Surrogate-model predictions

{"compound": "TiO2", "space_group": "I41/amd", "system": "Ge migration by the interstitial mechanism, anatase, charge +2", "method": "surrogate r2SCAN", "activation energy for migration [eV]": 1.09}
{"compound": "3C-SiC", "space_group": "F-43m", "system": "nearest-neighbour configuration of the V_C defect and substitutional Zn on the C site", "method": "surrogate HSE06", "binding energy at E_F = mid-gap [eV]": 2.57}
{"compound": "bulk 2H-MoS2", "system": "complex of a La_Mo substitution and phosphorus substituting for sulfur", "method": "ML-HSE06", "binding energy (positive if they attract) (between neutral defects) [eV]": 1.1}
{"compound": "zinc-blende GaSb", "system": "potassium substituting for gallium paired with silicon replacing an antimony atom", "method": "estimated HSE06", "charge-neutral pair binding energy [eV]": 0.59}
{"compound": "beta-Si3N4", "space_group": "P63/m", "system": "Na in place of one Si atom paired with a missing Si atom", "method": "surrogate HSE06", "binding energy of the pair in charge state -6 [eV]": -1.92}
{"compound": "zinc-blende SiGe", "system": "B on the Ge site next to S on the Ge site, an ordered alloy", "method": "ML-HSE06", "binding energy with the Fermi level at the valence band's top [eV]": 0.46}
{"compound": "monoclinic HfO2", "system": "nearest-neighbor pair of a Be interstitial and Si replacing a Hf atom", "method": "ML-HSE06", "remark": "shallow levels aren't counted", "E(0/-1) − E_VBM [eV]": 5.12}
{"compound": "cuprite Cu2O", "space_group": "#224", "system": "diffusion of interstitial vanadium, q=+2", "method": "ML-estimated r²SCAN", "migration barrier [eV]": 0.8}
{"compound": "α-Al2O3", "system": "extra, interstitial iron atom beside substitutional titanium on the aluminum sublattice", "method": "ML-estimated HSE06", "remark": "shallow levels aren't counted", "+1/0 thermodynamic level (from VBM) [eV]": 4.84}
{"compound": "rhombohedral LaAlO3", "system": "Mg occupying one Al site with the Cu interstitial as its nearest neighbour", "method": "ML-HSE06", "remark": "shallow levels aren't counted", "E(+2/+1) − E_VBM [eV]": 0.72}
{"compound": "diamond cubic Si", "space_group": "Fd-3m", "system": "I substituting for Si in the first coordination shell of Sn on the Si sublattice", "method": "ML-estimated HSE06", "remark": "shallow levels aren't counted", "transition level above valence band (+2/+1) [eV]": 0.65}
{"compound": "orthorhombic Si2N2O", "system": "nearest-neighbour pair of the Co_i defect and an empty O lattice site", "method": "ML-HSE06", "remark": "shallow levels aren't counted", "(+1/0) level measured from the valence band maximum [eV]": 3.82}
{"compound": "wurtzite GaN", "system": "C on N's site next to Ca on Ga's site", "method": "surrogate HSE06", "binding energy of the pair in charge state +2 [eV]": 2.18}
{"compound": "β-gallium sesquioxide", "system": "vanadium interstitial defect paired with a P-for-Ga substitution", "method": "estimated HSE", "E_bind for P_Ga⁰ + vanadiumᵢ⁺ ⇌ (P_Ga-vanadiumᵢ)⁺ (positive means attraction) [eV]": 1.05}
{"compound": "ZnO", "space_group": "P63mc", "system": "mobile interstitial As, q = +1, wurtzite", "method": "ML-estimated r2SCAN", "migration enthalpy [eV]": 0.82}
{"compound": "rock-salt MgO", "system": "nearest-neighbour pair of one Li atom in an interstitial position and a single Zr atom replacing Mg", "method": "ML-predicted HSE06", "binding energy associated with Zr_Mg(0) + Li_i(+1) → Zr_Mg–Li_i(+1) [eV]": 0.27}
{"compound": "zinc-blende InP", "system": "Ga on P's site next to interstitial Na", "method": "ML-estimated HSE06", "remark": "shallow levels aren't counted", "transition level above valence band (0/-1) [eV]": 0.8}
{"compound": "diamond (C)", "system": "nearest-neighbor pair of Sb at a C site and O substituting for C", "method": "estimated HSE06", "remark": "shallow levels aren't counted", "transition level for +1/0 relative to the VBM [eV]": 2.31}
{"compound": "zinc-blende GaAs", "space_group": "F-43m", "system": "single F interstitial with an empty As lattice site as its nearest neighbour", "method": "ML-predicted HSE06", "binding energy (positive if they attract) (v_As(+1) + F_i(+1) → v_As–F_i(+2)) [eV]": 1.72}
{"compound": "bixbyite In2O3", "space_group": "Ia-3", "system": "Be_In substitution next to a Zr atom occupying an In site", "method": "ML-HSE06", "binding energy of the neutral pair [eV]": 1.99}
{"compound": "wurtzite BeO", "space_group": "P63mc", "system": "F on O's site next to Si on O's site", "method": "ML-predicted HSE06", "remark": "shallow levels aren't counted", "E(+5/+3) − E_VBM [eV]": 1.52}
{"compound": "hexagonal La2O3", "space_group": "P-3m1", "system": "Ge at a La site beside a Ba_La substitution", "method": "estimated HSE06", "remark": "shallow levels aren't counted", "+1/0 level, VBM-referenced [eV]": 0.8}
{"compound": "HfSiO4", "space_group": "I41/amd", "system": "diffusing Fe interstitials in the +2 charge state, zircon-type", "method": "ML-predicted r2SCAN", "migration barrier [eV]": 0.66}
{"compound": "cubic BN", "system": "complex of Ga in place of one B atom and substitutional Ge on the B sublattice", "method": "estimated HSE06", "remark": "shallow levels aren't counted", "transition level for 0/-1 relative to the VBM [eV]": 5.28}